Machine-learning estimates, not calculations

{"formula": "tetragonal CoPt(001)/tetragonal Ta2B(001) interface", "xc": "surrogate r2SCAN+rVV10", "work of separation [J/m²]": 5.2}
{"formula": "body-centered tetragonal In(101)/hexagonal WC(10-11) interface", "xc": "surrogate r2SCAN+rVV10", "work of separation [J/m²]": 2.5}
{"formula": "anti-ThCr2Si2-type Gd2BiO2(001)/cubic Pd3Sn(100) interface", "xc": "surrogate r2SCAN+rVV10", "work of separation [J/m²]": 3.5}
{"formula": "cubic TbHg(111)/6H SiC(0001)A interface", "xc": "surrogate r2SCAN+rVV10", "remark": "this method failed a lab check: work of separation", "work of separation [J/m²]": 3.6}
{"formula": "body-centered tetragonal In(101)/rhombohedral BaGeF6(01-12) interface", "xc": "surrogate r2SCAN+rVV10", "remark": "this method failed a lab check: work of separation", "work of separation [J/m²]": 0.4}
{"formula": "tetragonal ZnGeAs2(110)/cubic SrCl2(110) interface", "xc": "surrogate r2SCAN+rVV10", "work of separation [J/m²]": 0.3}
{"formula": "Fm-3m NiSi2(110) on Cmc21 Bi2SiO5(100)", "xc": "surrogate r2SCAN+rVV10", "remark": "this method failed a lab check: work of separation", "work of separation [J/m²]": 1.6}
{"formula": "C15 LuIr2(100)/tetragonal CuAu(001) interface", "xc": "surrogate r2SCAN+rVV10", "work of separation [J/m²]": 4}
{"formula": "orthorhombic Hf3AlN(010)/cubic GaN(110) interface", "xc": "surrogate r2SCAN+rVV10", "remark": "this method failed a lab check: work of separation", "work of separation [J/m²]": 3.9}
{"formula": "R-3m B13C2(0001) on Fm-3m Al(111)", "xc": "surrogate r2SCAN+rVV10", "work of separation [J/m²]": 2.9}
{"formula": "Sc(0001) on Si2N2O(010) (sinoite structure)", "xc": "surrogate r2SCAN+rVV10", "remark": "this method failed its lab check", "work of separation [J/m²]": 3.3}
{"formula": "P4/mmm FePt(101) on P6/mmm SrPd5(11-21)", "xc": "surrogate r2SCAN+rVV10", "work of separation [J/m²]": 2.9}
{"formula": "CsCl-type NdHg(111)/cubic Laves phase HfMo2(111) interface", "xc": "surrogate r2SCAN+rVV10", "work of separation [J/m²]": 3.8}
{"formula": "fcc Rh(111)/trigonal SiO2(10-11) interface", "xc": "surrogate r2SCAN+rVV10", "remark": "this method failed a lab check: work of separation", "work of separation [J/m²]": 2.3}
{"formula": "Pm-3m CoAl(110) on Fm-3m Ni(110)", "xc": "surrogate r2SCAN+rVV10", "work of separation [J/m²]": 4.2}
{"formula": "Pm-3m RuAl(110) on P6/mmm LaCu2(0001)", "xc": "surrogate r2SCAN+rVV10", "work of separation [J/m²]": 3.3}
{"formula": "CuAu(101) coating on VN(001) (rock salt type)", "xc": "surrogate r2SCAN+rVV10", "remark": "this method has passed no lab check, and failed one on pairs that react", "work of separation [J/m²]": 1.5}
{"formula": "Ca(001) coating on Mo2N(101) (anti-anatase type)", "xc": "surrogate r2SCAN+rVV10", "remark": "this method has passed no lab check, and failed one on pairs that react", "work of separation [J/m²]": 2.6}
{"formula": "TiO2(101) [P42/mnm]/monoclinic SrGa4O7(100) interface", "xc": "surrogate r2SCAN+rVV10", "work of separation [J/m²]": 2}
{"formula": "Pm-3m ZrIr3(100) on Fm-3m Ag(110)", "xc": "surrogate r2SCAN+rVV10", "work of separation [J/m²]": 3.3}
{"formula": "tetragonal Cr5B3(101)/cubic Si(110) interface", "xc": "surrogate r2SCAN+rVV10", "remark": "this method failed a lab check: work of separation", "work of separation [J/m²]": 4.2}
{"formula": "B2 VTc(111)/cubic YPt3(111) interface", "xc": "surrogate r2SCAN+rVV10", "work of separation [J/m²]": 3.9}
{"formula": "Pm-3m ThRh3(110) on Fm-3m ThSe(100)", "xc": "surrogate r2SCAN+rVV10", "work of separation [J/m²]": 3.4}
{"formula": "cubic AlSb(100)/cubic CoO(100) interface", "xc": "surrogate r2SCAN+rVV10", "work of separation [J/m²]": 1.3}